{"formula": "a-(MgO)0.587(Al2O3)0.25(SiO2)0.163", "xc": "ML-HSE", "remark": "a learned potential made the glass", "estimated energy gap including band tails [eV]": 4.91}
{"formula": "a-(SiO2)0.651(La2O3)0.157(MgO)0.145(Ta2O5)0.048", "xc": "ML-r²SCAN", "remark": "a learned potential made the glass", "estimated energy gap including band tails [eV]": 4.34}
{"formula": "a-Al0.5Si0.42Sr0.08O1.477N0.128", "xc": "ML-r²SCAN", "remark": "a learned potential made the glass", "estimated energy gap including band tails [eV]": 3.80}
{"formula": "amorphous Ge9Ga7Se84", "xc": "ML-HSE", "remark": "a learned potential made the glass", "estimated bandgap energy with band tails omitted [eV]": 2.10}
{"formula": "amorphous Ge27Sb11Te62", "xc": "ML-HSE", "remark": "a learned potential made the glass", "estimated bandgap energy with band tails omitted [eV]": 1.19}
{"formula": "a-(TeO2)0.81(La2O3)0.19", "xc": "ML-HSE", "remark": "a learned potential made the glass", "estimated energy gap including band tails [eV]": 3.80}
{"formula": "amorphous Ge29Si10Sb7S54", "xc": "ML-HSE", "remark": "a learned potential made the glass", "estimated bandgap energy with band tails omitted [eV]": 2.33}
{"formula": "a-(MgO)0.54(SiO2)0.42(TiO2)0.04", "xc": "ML-r²SCAN", "remark": "a learned potential made the glass", "estimated energy gap including band tails [eV]": 3.61}